Estimates, from a fitted model

For each compound: ML-estimated shear modulus G [GPa]; ML-estimated thermal conductivity [W/(m K)]; ML-estimated atomic volume [Å³]; ML-estimated bulk modulus [GPa]; ML-estimated Debye temperature [K]
As<sub>4</sub>N: 27 4.98 20.4 37.0 259
Ta<sub>3</sub>FeO (tantalum iron oxide): 100 9.9 14.04 245 295
Al<sub>0.8</sub>Co<sub>6.32</sub>W<sub>0.792</sub>As<sub>0.088</sub> (aluminum cobalt tungsten arsenide): 100 17.4 11.57 204 444
YPd2: 46 24.0 18.25 127 268
Co<sub>1.6</sub>Mn<sub>0.4</sub>SiO<sub>4</sub>: 57 2.82 10.86 140 539
Mn<sub>2.43</sub>Fe<sub>0.47</sub>Ca<sub>0.12</sub>Al<sub>1.98</sub>Si<sub>3</sub>O<sub>11.28</sub>Te<sub>0.72</sub>: 72 3.54 11.50 146 595
Zn<sub>0.05</sub>Be<sub>0.95</sub>O (zinc beryllium oxide): 130 42.5 7.43 199 1081
Rb-Ni compound RbNi<sub>4</sub>: 34 18.9 16.66 75 272
Nb<sub>2</sub>OSi<sub>2</sub>: 100 20.1 14.01 189 501
Pr-Ti-W compound Pr<sub>3</sub>Ti<sub>2</sub>W<sub>10</sub>: 64 17.6 18.82 169 261
Sm<sub>2</sub>BaAl<sub>2</sub>O<sub>7</sub> (samarium barium aluminum oxide): 100 3.16 12.22 157 528
Ca-Cd compound CaCd<sub>2</sub>: 22 34.2 25.7 41.1 221
Mg<sub>3</sub>S<sub>0.12</sub>Sb<sub>1.88</sub>: 16 1.45 25.8 40.8 232
Tb<sub>2</sub>Te<sub>3</sub> (terbium telluride) [R-3m]: 24 1.26 32.2 46.0 196
Zr4SnO3 [P63/mmc]: 74 12.2 15.06 162 386
Ba<sub>0.1</sub>Sr<sub>0.9</sub>Pd<sub>3</sub>O<sub>4</sub> (barium strontium palladium oxide): 64 6.1 12.49 180 401
Fe<sub>3</sub>Si<sub>2</sub> (iron silicide) [Pnma]: 80 4.62 11.78 183 503
AlB<sub>2</sub>Au<sub>2</sub> [Cmmm]: 56 24.5 12.55 159 291
Nb-Ti-Pt compound NbTiPt: 72 12.0 16.31 205 303
Cu3Ga: 46 126 12.45 129 317
Ce<sub>3</sub>MgTe<sub>7</sub> (cerium magnesium telluride): 23 0.74 31.1 49.7 191
SeCuO<sub>4</sub>: 29 3.10 12.29 54 341
Sn0.74Ge0.26S: 20 0.92 23.6 36.4 228
C<sub>2</sub>Hf<sub>3</sub>: 120 33.3 14.72 193 396